Estimates, from a fitted model

For each compound: ML-estimated Young's modulus [GPa]; ML-estimated volume per atom [Å³]; ML-estimated formation enthalpy [eV/atom]; ML-estimated bulk modulus K [GPa]; ML-estimated total thermal conductivity [W/(m K)]
C3 Hf4 N12 P8 | 142 13.6 -0.8 114 8.8
Ge3 In1 Mn3 N7 | 179 12.4 -0.35 149 8.6
Ti0.07Nb0.93C | 480 11.1 -0.73 297 43.2
SrZrRu2O7 | 186 12.0 -2.3 170 2.52
La1.5Gd0.5C2.946 | 121 16.6 -0.36 97 2.80
Eu0.8Ba0.2Ni1.88As2 | 91 18.1 -0.76 65 11.2
Sr6Al2In4O15 | 131 14.5 -2.7 119 2.44
Cd1 Ga1 Nb1 O1 [Fm-3m] | 139 15.0 -1.1 129 11.4
Lu1 Si3 | 153 16.7 -0.38 100 24.0
Ni1 P1 Ti1 [F-43m] | 257 12.5 -1.1 178 7.9
Fe1 Ga2 N1 Ti3 | 229 13.4 -0.9 172 2.98
Zr0.5Ti0.5C0.96 | 421 11.9 -1.0 226 34.8
CsNb0.3Ta0.7N2 | 84 20 -1.0 66 2.63
Gd6 Ge2 O29 Ti8 | 201 11.7 -3.4 183 1.76
Co3 O6 Tb1 | 199 10.3 -2.0 182 4.96
H2Se0.5O0.5 | 18.2 12.0 -0.58 13.5 2.04